Surrogate-model predictions

film of Sr$_3$Ti$_2$O$_7$(001) [I4/mmm] on ZnIn$_2$Se$_4$(100) [I-4] by ML-r²SCAN+rVV10 -> work of separation W$_{sep}$ 0.29 J/m^2
film of TaSe$_3$(10-2) [P2$_1$/m] on Nb$_3$Se$_4$(10-10) [P6$_3$/m] by ML-r²SCAN+rVV10 -> work of separation W$_{sep}$ 1.36 J/m^2